Rough figures, taken from calculations and perturbed at random.

System: the SnSe₂/ZrSe₂ vdW heterojunction; functional: approximate r²SCAN+rVV10 with HSE06 band edges; conduction band offset Ec(SnSe₂) − Ec(ZrSe₂): -0.03 eV.
According to approximate r²SCAN+rVV10 with HSE06 band edges, the conduction band offset Ec(CdPSe₃) − Ec(HfNI) for CdPSe3 on HfNI equals about 0.0 eV.
Estimated conduction band offset Ec(Bi₂Te₃) − Ec(InSe) for Bi2Te3 on InSe (approximate r²SCAN+rVV10 with HSE06 band edges): about -0.81 eV.
Estimated conduction band offset Ec(Bi₂Te₃) − Ec(GeH) for Bi2Te3 on GeH (approximate r²SCAN+rVV10 with HSE06 band edges): about -1.79 eV.
Approximate r²SCAN+rVV10 with HSE06 band edges conduction band offset Ec(ZrSe₃) − Ec(Cu₂WS₄) for the ZrSe₃/Cu₂WS₄ vdW heterojunction: -0.6 eV.
Within the approximate r²SCAN+rVV10 with HSE06 band edges approximation, the conduction band offset Ec(Mo₀.₅W₀.₅Te₂) − Ec(PtTe₂) for Mo0.5W0.5Te2 on PtTe2 takes the value about 0.03 eV.
The conduction band offset Ec(SnSb₂Te₄) − Ec(Bi₂Te₂S) that approximate r²SCAN+rVV10 with HSE06 band edges assigns to SnSb2Te4 on Bi2Te2S (remark: unreliable, as it has next to no gap) is about 0.83 eV.
Within the approximate r²SCAN+rVV10 with HSE06 band edges approximation, the conduction band offset Ec(WSi₂N₄) − Ec(HfNCl) for the WSi₂N₄/HfNCl vdW heterojunction takes the value about 1.63 eV.
If approximate r²SCAN+rVV10 with HSE06 band edges is used for the BN/MoTeS vdW heterojunction, the resulting conduction band offset Ec(BN) − Ec(MoTeS) is 3.83 eV.
For the SnSe₂/ZrNI vdW heterojunction, the conduction band offset Ec(SnSe₂) − Ec(ZrNI) expected from approximate r²SCAN+rVV10 with HSE06 band edges is about -1.17 eV.
The conduction band offset Ec(Mo₀.₇₅W₀.₂₅Te₂) − Ec(GaS) for Mo0.75W0.25Te2 on GaS, according to approximate r²SCAN+rVV10 with HSE06 band edges, is -0.05 eV.
Going by approximate r²SCAN+rVV10 with HSE06 band edges, the conduction band offset Ec(GeS) − Ec(HfS₂) for the GeS/HfS₂ vdW heterojunction should be about 1.49 eV.
Within the approximate r²SCAN+rVV10 with HSE06 band edges approximation, the conduction band offset Ec(LaOBr) − Ec(PtSTe) for the LaOBr/PtSTe vdW heterojunction takes the value 0.94 eV.
Checked the approximate r²SCAN+rVV10 with HSE06 band edges conduction band offset Ec(PbI₂) − Ec(PtSe₂) for the PbI₂/PtSe₂ vdW heterojunction and got -0.47 eV.
The approximate r²SCAN+rVV10 with HSE06 band edges value of the conduction band offset Ec(HfSSe) − Ec(PtTeSe) for the HfSSe/PtTeSe vdW heterojunction is about 0.05 eV.
Turning to the MoₓW₁₋ₓTe₂ (x = 0.75)/MoSTe vdW heterojunction, the approximate r²SCAN+rVV10 with HSE06 band edges conduction band offset Ec(Mo₀.₇₅W₀.₂₅Te₂) − Ec(MoSTe) amounts to 0.07 eV.
Approximate r²SCAN+rVV10 with HSE06 band edges conduction band offset Ec(MgI₂) − Ec(Mo₀.₅W₀.₅Se₂) for the MgI₂/MoₓW₁₋ₓSe₂ (x = 0.5) vdW heterojunction: 1.6 eV.
